Surrogate-model predictions for known or invented materials (not calculations)

When Hf2TiAlN (P4/mmm) is calculated with ML-r2SCAN, the formation enthalpy is -0.95 eV per atom. We ran ML-r²SCAN+rVV10 on NbSe2Br2 (P-1) (at 300 K) and found that its lattice thermal conductivity without isotope scattering is 3.7 W/mK.